Rough figures, taken from calculations and perturbed at random.

Our approximate r2SCAN meta-GGA estimate of the segregation energy E_seg from the AlN interior for arsenic substituted for nitrogen at the interface of AlN grown on GaN(0001) (2.85 x 10^14 cm^-2) is about -1.59 eV.
[approximate HSE06 hybrid DFT] The segregation energy relative to bulk germanium for Pb in place of Ge or Si at the interface of Ge on Si(001) (1.69×10¹⁴ per cm²) is about 0.03 eV.
For Sb incorporated on Ge or Si sites at the boundary between the Si₀.₅Ge₀.₅ layer and the underlying Si(110) (1.19 x 10^14 cm^-2) (remark: the alloy is an ordered stand-in), the segregation energy E_seg from the Si₀.₅Ge₀.₅ interior at the approximate r2SCAN meta-GGA level of theory is about -0.01 eV.
As for the Mg-on-Ga or Mg-on-In substitutional defect at the interface of In₀.₅Ga₀.₅As on (001) InP (1.43 x 10^14 cm^-2), the segregation energy E_seg from the InP interior with approximate HSE06 hybrid DFT comes out at about -0.09 eV.
The approximate HSE06 hybrid DFT data give the segregation energy E_seg from the In₀.₅Ga₀.₅P interior for interstitial H at the In₀.₅Ga₀.₅P/GaAs(001) interface (1.56 x 10^14 cm^-2) as 0.06 eV.
Entry for Si₀.₅Ge₀.₅ on Ge(001) with a substitutional Pb impurity (Ge or Si site) at the interface (0.78 x 10^14 cm^-2) (remark: the alloy is an ordered stand-in): approximate r2SCAN meta-GGA segregation energy relative to bulk germanium = about 0.03 eV.
If you need the segregation energy E_seg from the Al₀.₂₅Ga₀.₇₅As interior for N in place of As at the interface of Al0.25Ga0.75As on GaAs(001) (0.78×10¹⁴ per cm²), approximate r2SCAN meta-GGA gives about -0.06 eV.
For scandium substituted for gallium at the interface of InAs grown on GaSb(001) (1.33 x 10^14 cm^-2), approximate r2SCAN meta-GGA gives the segregation energy E_seg from the GaSb interior as -0.04 eV.
According to approximate r2SCAN meta-GGA, the segregation energy E_seg from the Si₀.₇₅Ge₀.₂₅ interior for Ga incorporated on Ge or Si sites at the boundary between the Si₀.₇₅Ge₀.₂₅ layer and the underlying Si(110) (0.6 x 10^14 cm^-2) (remark: the alloy is an ordered stand-in) equals 0.02 eV.
